* monoclinic Ba2ZnSi2 [C2/m]: ML-DFT-r2SCAN shear modulus 25.7 GPa
* copper containing dissolved phosphorus at 900 kelvin: ML-DFT-r2SCAN free energy of segregation to grain boundaries -0.83 eV
* I4/mmm Sr4P2O(001)/Im-3m Nb(100) interface: ML-r²SCAN+rVV10 (remark: this method failed a lab check) work of separation 1.61 J/m²
* CsGaHV3O10 [P2/c]: ML-DFT-r2SCAN shear modulus 21.0 GPa
* melt-quenched amorphous Si0.63Al0.37O0.91N0.6: ML-r²SCAN+rVV10 (remark: a learned potential made the glass) density 2.86 g/cm³
* orthorhombic Pd6Pt5Sn [Cmmm]: ML-DFT-r2SCAN formation energy -0.18 eV/atom
* tetragonal SrLaAlZrO6 [P42/mmc], hydrogen interstitial (H_i): an ML model of the study of a defect (r²SCAN, against HSE06's band edges, with one trapped carrier's self-interaction removed) (remark: further charges may be stable) defect's formation energy in mid-gap, under the growth that favours it 1.44 eV
* Ra2AgScO4 [P4/mmm]: ML-DD-r²SCANH with spin-orbit coupling estimated band gap 4.01 eV
* monoclinic P8H8Cl2CoN4S2 [C2/c]: ML-r²SCAN+rVV10 mean electron effective mass 14.9 m_e
* melt-quenched amorphous In2O3–SnO2–ZnO–B2O3 (37 mol% In2O3, 37.7 mol% SnO2, 17.4 mol% ZnO, 8 mol% B2O3): ML-r²SCAN with HSE06's shift (remark: a learned potential made the glass; this method failed a lab check) estimated Tauc gap 2.32 eV
* melt-quenched amorphous SiO2–ZnO (54 mol% SiO2, 46 mol% ZnO): ML-DFT-r2SCAN (remark: a learned potential made the glass) static dielectric constant 6.98
* tetragonal Ba2Ag4InSn3 [P-4m2], (001) facet: ML-RPBE adsorption energy of H by RPBE 0.06 eV